Rough figures, taken from calculations and perturbed at random.

What does approximate HSE06 with spin–orbit coupling give for the band offset CBM(In0.9375Ga0.0625P) − CBM(In0.6875Ga0.3125As0.625P0.375) of the junction between In0.6875Ga0.3125As0.625P0.375 and In0.9375Ga0.0625P, strained to InP (001)? about 0.1 eV.
Property: band offset CBM(Zn0.4375Mg0.5625Se) − CBM(Hg0.5625Cd0.4375S); system: the junction between Hg0.5625Cd0.4375S and Zn0.4375Mg0.5625Se, strained to InP (110); approximate HSE06 with spin–orbit coupling value: about 1.35 eV.
The approximate dielectric-dependent hybrid with spin–orbit coupling prediction for the band offset CBM(KTaO3) − CBM(Ba0.5Pb0.5Hf0.25Ti0.75O3) of the junction between Ba0.5Pb0.5Hf0.25Ti0.75O3 and KTaO3, strained to CaZrO3 (001) (remark: this method failed a lab check: barrier for electrons) is 0.1 eV.
The band offset CBM(La0.5Y0.5Sc0.5Lu0.5O3) − CBM(KTaO3) obtained with approximate dielectric-dependent hybrid with spin–orbit coupling for the junction between KTaO3 and La0.5Y0.5Sc0.5Lu0.5O3, strained to La0.5Y0.5Sc0.5Lu0.5O3 (001) (remark: this method failed a lab check: barrier for electrons) is about 3.1 eV.
Applied to the junction between Si0.9375Sn0.0625 and Si0.75Ge0.25, strained to Si (110), approximate HSE06 with spin–orbit coupling gives the band offset CBM(Si0.75Ge0.25) − CBM(Si0.9375Sn0.0625) as about 0.39 eV.
System: the junction between In0.9375Ga0.0625P and Zn0.4375Cd0.5625Se, strained to InP (110) (remark: this method failed a lab check: barrier for electrons); functional: approximate HSE06 with spin–orbit coupling; band offset CBM(Zn0.4375Cd0.5625Se) − CBM(In0.9375Ga0.0625P): about 0.0 eV.
In the approximate dielectric-dependent hybrid with spin–orbit coupling description of the junction between SrTiO3 and K0.5Ag0.5NbO3, strained to SrTiO3 (001) (remark: this method failed a lab check: barrier for electrons), the band offset CBM(K0.5Ag0.5NbO3) − CBM(SrTiO3) is about -0.5 eV.
Approximate HSE06 with spin–orbit coupling | the junction between GaAs0.4375P0.5625 and Al0.1875Ga0.8125As0.875P0.125, strained to AlP0.875Sb0.125 (110) | band offset CBM(Al0.1875Ga0.8125As0.875P0.125) − CBM(GaAs0.4375P0.5625) | 0.0 eV
According to approximate HSE06 with spin–orbit coupling, the band offset CBM(AlAs0.4375Sb0.5625) − CBM(In0.5Ga0.5As) for In0.5Ga0.5As/AlAs0.4375Sb0.5625 on InP(001) equals 0.89 eV.
The value we adopt for the approximate HSE06 with spin–orbit coupling band offset CBM(InAs) − CBM(In0.0625Al0.9375Sb) of the junction between In0.0625Al0.9375Sb and InAs, strained to InAs (001) is -1.2 eV.
The value we adopt for the approximate HSE06 with spin–orbit coupling band offset CBM(Si0.15625Ge0.84375) − CBM(Ge) of the junction between Ge and Si0.15625Ge0.84375, strained to Si (001) is about 0.12 eV.
Approximate HSE06 with spin–orbit coupling puts the band offset CBM(AlAs) − CBM(In0.625Al0.0625Ga0.3125P) for the junction between In0.625Al0.0625Ga0.3125P and AlAs, strained to GaAs (001) at 0.2 eV.
